Estimated by a model fitted to DFT

tetragonal TiAlN₂(110) [rock salt (100)] on a tetragonal VNi₃(101) substrate
functional: estimated r2SCAN+rVV10
W_sep: 2.9 J m-2

hexagonal SrAg₅(112̄1) on a hexagonal ZnO(101̄0) substrate
functional: estimated r2SCAN+rVV10
remark: this method failed a lab check: work of separation
W_sep: 1.5 J m-2

cubic LuMg(100) on a pyrochlore Gd₂Ti₂O₇(100) substrate
functional: estimated r2SCAN+rVV10
remark: this method failed a lab check: work of separation
W_sep: 2.5 J m-2

rutile RuO₂(100) on an orthorhombic Sb₂S₃(101) substrate
functional: estimated r2SCAN+rVV10
remark: this method failed a lab check: work of separation
W_sep: 0.7 J m-2

tetragonal Mo₂B(001) on a monoclinic Sr₂Ru₃O₁₀(101̄) substrate
functional: estimated r2SCAN+rVV10
W_sep: 5.4 J m-2

cubic ZrIr₃(110) on a mullite-type Bi₂Al₄O₉(100) substrate
functional: estimated r2SCAN+rVV10
remark: this method failed a lab check: work of separation
W_sep: 2.1 J m-2

I4/mcm Hf2Si(211) on Im-3m V(110)
functional: estimated r2SCAN+rVV10
W_sep: 4.3 J m-2

fcc Rh(100) on an antiperovskite Ti₃AlN(100) substrate
functional: estimated r2SCAN+rVV10
W_sep: 5.2 J m-2

CaCu5-type ThIr₅(101̄0) on a cubic LuMg(110) substrate
functional: estimated r2SCAN+rVV10
W_sep: 4.8 J m-2

Ibam V6Si5(010) on P212121 BaSiO3(001)
functional: estimated r2SCAN+rVV10
remark: this method failed a lab check: work of separation
W_sep: 0.7 J m-2

P63/mmc Ti2GaN(0001) on Pnma CaSnO3(100)
functional: estimated r2SCAN+rVV10
remark: this method failed a lab check: work of separation
W_sep: 4.5 J m-2

cubic LaRu₂(100) on a monoclinic NbTe₂(201̄) substrate
functional: estimated r2SCAN+rVV10
W_sep: 1.7 J m-2

La(111)/MoB₂(011̄2)
functional: estimated r2SCAN+rVV10
remark: this method has passed no lab check, and failed one on pairs that react
W_sep: 3.2 J m-2

tetragonal MoO₂(100) on a cubic LaZn(110) substrate
functional: estimated r2SCAN+rVV10
W_sep: 2.2 J m-2

cubic RuSi(100) on a trirutile Bi₂MgO₆(100) substrate
functional: estimated r2SCAN+rVV10
W_sep: 4 J m-2

P42/mmc PtS(112) on R-3 MgPdF6(01-12)
functional: estimated r2SCAN+rVV10
W_sep: 0.7 J m-2

hexagonal InN(0001)A on a rhombohedral InSe(0001) substrate
functional: estimated r2SCAN+rVV10
W_sep: 0.6 J m-2

rhombohedral Ba₂NF(0001) on a cubic CdF₂(111) substrate
functional: estimated r2SCAN+rVV10
W_sep: 1.3 J m-2

rhombohedral NaScO₂(101̄1) on a hexagonal GaN(101̄0) substrate
functional: estimated r2SCAN+rVV10
W_sep: 1.9 J m-2

cubic HoTl(110) on a L12 NbRh₃(100) substrate
functional: estimated r2SCAN+rVV10
W_sep: 3.9 J m-2

tetragonal TiAl(101) on a TaN(101̄0) (P6̄2m) substrate
functional: estimated r2SCAN+rVV10
W_sep: 4 J m-2

Pm-3m YZn(100) on C2/m MgV2O6(001)
functional: estimated r2SCAN+rVV10
remark: this method failed a lab check: work of separation
W_sep: 3.4 J m-2

hexagonal Ru(101̄1) on a cubic CoAl(110) substrate
functional: estimated r2SCAN+rVV10
W_sep: 4.8 J m-2

Nb(110)/TeO₂(101)
functional: estimated r2SCAN+rVV10
remark: this method failed a lab check: a work of adhesion's change between two substrates
W_sep: 3.5 J m-2

cubic RuAl(100) on an orthorhombic CoB(001) substrate
functional: estimated r2SCAN+rVV10
W_sep: 5.3 J m-2

P43212 Y2Ge2O7(001) on Fm-3m CaO(100)
functional: estimated r2SCAN+rVV10
W_sep: 1.2 J m-2

monoclinic SrBi₂O₄(100) on an orthorhombic GaO₂H(100) substrate
functional: estimated r2SCAN+rVV10
W_sep: 0.3 J m-2

R-3m PtCoO2(01-12) on Pm-3m RuAl(100)
functional: estimated r2SCAN+rVV10
W_sep: 3.3 J m-2

Pd(111)/NbC(110)
functional: estimated r2SCAN+rVV10
remark: this method has passed no lab check, and failed one on pairs that react
W_sep: 4.2 J m-2

orthorhombic CaAg(111) on a SnSe(111) (Cmcm) substrate
functional: estimated r2SCAN+rVV10
remark: this method failed a lab check: work of separation
W_sep: 1.4 J m-2

cubic La(111) on a C15 PrMg₂(111) substrate
functional: estimated r2SCAN+rVV10
W_sep: 1.8 J m-2

C15 YPt₂(100) on an orthorhombic ZrGe₂(010) substrate
functional: estimated r2SCAN+rVV10
W_sep: 3.3 J m-2